Neither calculated nor measured, every value below is a machine-learned model's estimate of what the named method would find. Some random noise has been added.

Evaluating the binding energy of the complex (positive = bound) for neutral defects for the Co_i–Na_i pair in α-Ge with ML-HSE06 hybrid DFT gives about 1.4 eV.
Estimated attachment energy (one extra neutral interstitial joining a neutral cluster, positive if bound) for interstitial Li bound to a vacancy whose nearest neighbours include four Al in Si (ML-HSE06 hybrid DFT): 0.9 eV.
When interstitial Ag next to interstitial Li in diamond-cubic Ge (Fd-3m) is treated with ML-HSE06 hybrid DFT, the pair binding energy (neutral defects, isolated defects minus complex) is 0.6 eV.
Our ML-HSE06 hybrid DFT estimate of the full dissociation energy (cost of separating the cluster into a vacancy and individual dopants, all neutral) for a vacant site bordered by one C and one Ga in substitutional positions in diamond cubic silicon is 2.5 eV.
For the binding energy (positive if they attract) (between neutral defects) for a defect pair of a substitutional vanadium dopant and the nickel interstitial in diamond-cubic germanium, the ML-HSE06 hybrid DFT value is 0.7 eV.
What does ML-HSE06 hybrid DFT give for the binding energy (positive if they attract) (between neutral defects) of a pair made of a substitutional chromium impurity at the germanium site and a substitutional tin impurity at the silicon site (CrGe–SnSi) in zinc-blende SiGe (F-43m, compositionally ordered alloy)? 0.32 eV.
Question: For fluorine on a lattice site complexed with silver on a lattice site (F_Ge–Ag_Ge) in Ge, what is the E_b (energy released on pairing) for neutral defects in ML-HSE06 hybrid DFT? Answer: 2.0 eV.
The ML-HSE06 hybrid DFT data give the binding energy Eb (neutral pair from neutral constituents, energy cost of separating the pair) for a Pt–Zr defect pair (PtSi–ZrSi) in zinc blende Si0.5Ge0.5 (ordered alloy) as 0.86 eV.
The ML-HSE06 hybrid DFT prediction for the binding energy (positive if they attract) (between neutral defects) of a chlorine–barium defect pair (Cl_i–Ba_Ge) in diamond-cubic germanium is about 2.4 eV.
For the complex binding energy (neutral defects, positive if bound) of the (Fe_i–Cu_i) defect complex in zinc-blende Si0.5Ge0.5 (F-43m, no. 216, an ordered alloy), ML-HSE06 hybrid DFT yields 0.9 eV.
Modelling S at an interstitial site added to the Be4V complex in α-germanium (remark: all defects neutral) with ML-HSE06 hybrid DFT, one finds that the stepwise interstitial binding energy is 5.5 eV.
Within the ML-HSE06 hybrid DFT approximation, the pairing energy for neutral defects (positive = bound) for an In substitutional on Si paired with the Cr interstitial (In_Si–Cr_i) in zinc-blende Si0.5Ge0.5 (atomically ordered alloy) takes the value 0.8 eV.
